Rough figures, taken from calculations and perturbed at random

monoclinic HfO2 (No. 14), pair made of hafnium-site scandium and oxygen-site sulfur by approximate HSE06 (remark: a level of S_O–Sc_Hf may be missing) -> transition level above valence band (+3/+1) 1.47 eV
HfO4Si (No. 141), pair made of hafnium-site titanium and oxygen-site nitrogen by approximate HSE06 (remark: N_O–Ti_Hf(+4) may not be converged; the host may rearrange around N_O–Ti_Hf(+4)) -> transition level above valence band (+4/+3) 0.69 eV